Surrogate-model predictions

Q: What does ML-predicted r2SCAN+rVV10 give for HfSi2(001) on a TiAl3(101) substrate?
A: The interfacial work of separation is 3.07 J/m².

Q: What does ML-predicted r2SCAN+rVV10 give for In(001) on a ZnSe(110) substrate (remark: this method failed a lab check: work of separation)?
A: The interfacial work of separation is 0.63 J/m².

Q: What does ML-predicted r2SCAN+rVV10 give for V3B2(100) on a Sm(0001) substrate?
A: The interfacial work of separation is 3.45 J/m².

Q: What does ML-predicted r2SCAN+rVV10 give for Pm-3n Mo3Ge(111) on P213 PdGa(111)?
A: The interfacial work of separation is 4.16 J/m².

Q: What does ML-predicted r2SCAN+rVV10 give for P42/mnm IrO2(100) on Pm-3n Nb3Au(110)?
A: The interfacial work of separation is 5.84 J/m².

Q: What does ML-predicted r2SCAN+rVV10 give for Im-3m Na(110) on P3121 GeO2(10-11) (remark: this method failed a lab check: work of separation)?
A: The interfacial work of separation is 2.28 J/m².

Q: What does ML-predicted r2SCAN+rVV10 give for Ta2C(0001) on a Zr2Se(010) substrate?
A: The interfacial work of separation is 3.64 J/m².

Q: What does ML-predicted r2SCAN+rVV10 give for ScRh3(100) on a RbTbS2(10-11) substrate (remark: this method failed a lab check: work of separation)?
A: The interfacial work of separation is 1.42 J/m².

Q: What does ML-predicted r2SCAN+rVV10 give for Ag3Sn(100) on a cubic CdS(110) substrate (remark: this method failed a lab check: work of separation)?
A: The interfacial work of separation is 0.75 J/m².

Task: estimate the ML-predicted r2SCAN+rVV10 result for Pm-3m TiRe(110) on Fd-3m LiGa(111).
Answer: interfacial work of separation 2.69 J/m²

Task: estimate the ML-predicted r2SCAN+rVV10 result for Co(0001)/Zr-terminated 211 MAX-structured Zr2SnC(0001) (remark: this method has passed no lab check, and failed one on pairs that react).
Answer: interfacial work of separation 4.59 J/m²

Q: What does ML-predicted r2SCAN+rVV10 give for Sr(10-10) on a Nb6C5(110) substrate?
A: The interfacial work of separation is 2.16 J/m².

Task: estimate the ML-predicted r2SCAN+rVV10 result for InTe(100) on a Pd13Te3(100) substrate.
Answer: interfacial work of separation 2.04 J/m²

Q: What does ML-predicted r2SCAN+rVV10 give for P21/m ZrTe3(001) on Pnma Co2Si(101)?
A: The interfacial work of separation is 1.59 J/m².

Q: What does ML-predicted r2SCAN+rVV10 give for YPt2(110) on a Pt5Se4(001) substrate?
A: The interfacial work of separation is 1.98 J/m².

Task: estimate the ML-predicted r2SCAN+rVV10 result for TaB(010) on a Nb4N5(100) substrate.
Answer: interfacial work of separation 3.5 J/m²

Q: What does ML-predicted r2SCAN+rVV10 give for P21/m NbSe3(001) on Pm-3m FeNi3(110)?
A: The interfacial work of separation is 2.51 J/m².

Q: What does ML-predicted r2SCAN+rVV10 give for P213 RhSi(100) on P21/m MoTe2(001)?
A: The interfacial work of separation is 0.79 J/m².

Q: What does ML-predicted r2SCAN+rVV10 give for hexagonal La(0001) on a NbGa3(001) substrate?
A: The interfacial work of separation is 2.7 J/m².

Q: What does ML-predicted r2SCAN+rVV10 give for La(001)/Si3N4(10−10) (α-silicon nitride type) (remark: this method failed its lab check)?
A: The interfacial work of separation is 3.52 J/m².

Q: What does ML-predicted r2SCAN+rVV10 give for ZnSe(110) on a PbSe(100) substrate?
A: The interfacial work of separation is 0.29 J/m².

Task: estimate the ML-predicted r2SCAN+rVV10 result for Sn(100) on a ScAlN2(100) [wurtzite (11-20)] substrate (remark: this method failed a lab check: work of separation).
Answer: interfacial work of separation 1.23 J/m²

Task: estimate the ML-predicted r2SCAN+rVV10 result for K(111) on a Na2Te(111) substrate (remark: this method failed a lab check: work of separation).
Answer: interfacial work of separation 0.27 J/m²

Task: estimate the ML-predicted r2SCAN+rVV10 result for Ta2Te3(20-1) on an Ir(110) substrate.
Answer: interfacial work of separation 1.72 J/m²